ML-r2SCAN gives the (111) face of ReMn₂O₆ (space group Pbcn, orthorhombic) an ionization potential (IP) of 5.9 eV.
ML-PBEsol predicts that the (041) surface of TaNb2B (space group Cmcm) has a workfunction of 4.3 eV.
ML-r2SCAN gives TlAg₃SnSbO₇ (space group Cmm2, orthorhombic) a bulk modulus of 123 GPa.
ML-r2SCAN predicts that the (10-12) surface of PbCuO2 (space group P63/mmc) (from the bulk band edges) has an ionization potential (IP) of 5.0 eV.
ML-r2SCAN+rVV10 with HSE06 band edges predicts that TaAs₂(201̄) deposited on BaCu₂Se₂(100) (remark: this method failed a lab check) has an n-type barrier height of 1.1 eV.
an ML model of the bands' velocities (r2SCAN, with PBEsol's spin-orbit correction) predicts that RuCo₄W (space group F4̄3m, cubic) has a ħω_p (r²SCAN) of 3.4 eV.
ML-r2SCAN+U gives Cr₃Rh₂O₁₂ (space group Pbcn, orthorhombic) a formation energy from the elements of -1.4 eV per atom.
ML-r2SCAN gives the (30-32) surface of Hf3Ni2AuZn3 (space group P-62m) a specific surface energy of 1.9 J m⁻².
ML-r2SCAN with HSE06 band edges gives InBi on GaN(000-1) (remark: this method failed a lab check) an n-type barrier height of 1.8 eV.
ML-r2SCAN with hybrid band edges predicts that the ML WSe₂–TiₓSi₁₋ₓO₂ (x = 0.7) interface (remark: a learned potential made the glass; this method failed a lab check) has a conduction band offset (Ti₀.₇Si₀.₃O₂ relative to WSe₂) of 0.0 eV.
ML-r2SCAN+rVV10 with HSE06 band edges predicts that the Na(110)/Y₂Si₂O₇(110) interface has an n-type barrier height of 1.3 eV.
ML-HSE06 gives V(F) in Cs₂LiAl₃F₁₂ (space group R3̄m, rhombohedral) (remark: further charges may be stable) an acceptor level (−1/0) above Ev of 8.4 eV.
ML-r2SCAN predicts that MgRh₄Zn₃ (space group P6₂22, hexagonal) has a formation energy from the elements of -0.4 eV per atom.
ML-r2SCAN+rVV10 with HSE06 band edges predicts that a Ba₂TiO₄(101̄)/PtS(101) heterostructure, coincidence cell 2 has a band offset VBM(Ba₂TiO₄) − VBM(PtS) of -2.3 eV.
ML-r2SCAN predicts that a-Si–Ta–Ti–O–N (21.2 at.% Si, 9.7 at.% Ta, 2.7 at.% Ti, 55.1 at.% O and 11.3 at.% N) (remark: a learned potential made the glass) has a predicted Eg including tail states of 2.5 eV.
ML-HSE06 predicts that FeCd₅O(OH)₆F₅ (space group Pm, monoclinic) has a predicted energy band gap of 3.4 eV.